| formula | space group | system | theory | remark | result |
|---|---|---|---|---|---|
| Fm-3m NaCl(100) on I-42d AgInTe2(110) | - | - | ML-r2SCAN+rVV10 with HSE06 band edges | - | VBM of NaCl relative to AgInTe₂ -2.86 eV |
| Ta₀.₅₆W₀.₄₄O₂.₇₂ glass | - | - | ML-r2SCAN+rVV10 | a learned potential made the glass | Young modulus 58 GPa |
| Y₂GaB | No. 11 | - | ML-r2SCAN+rVV10 | - | bulk modulus B0 76 GPa |
| Sn₂SbO₄ | No. 15 | V_{O} defect | ML-hybrid DFT (HSE06) | further charges may be stable | trap level Et − Ev (0/-) 1.54 eV |
| KAc₅S₈ | No. 82 | - | ML-DFT (r2SCAN) | - | me* 0.70 m_e |
| AlCrSbO6 | P42nm | - | ML-r2SCAN and HSE06 | - | static dielectric constant κ 17.8 |
| Ba₂SrTe₃ | No. 71 | - | ML-DFT (r2SCAN) | - | bulk modulus B0 32.3 GPa |
| germania | No. 15 | (20-1) facet | ML-DFT (r2SCAN) | - | γ_surf 1.01 J/m2 |
| BaSrRu₂Si₂ | No. 99 | - | ML-r2SCAN+rVV10 | - | bulk modulus B0 33.6 GPa |
| Cs₂Cd₅Sb₄ | No. 63 | - | ML-DFT (r2SCAN) | - | predicted bandgap 0.17 eV |
| amorphous Y40B39P21 oxide | - | - | ML-r2SCAN+rVV10 | a learned potential made the glass | density ρ 3.66 g/cm3 |
| Li₆Ca₂Mn₅N₉ | No. 72 | - | ML-DFT (PBEsol) | - | modulus of rigidity 72 GPa |